Output of a DFT surrogate for materials that may not exist (not simulated directly):

* MoPt2Si3/AlGaN2(0001): ML-r²SCAN interface energy 1.2 J/m²
* Re/BeTe(110): ML-r²SCAN interface energy 1.9 J/m²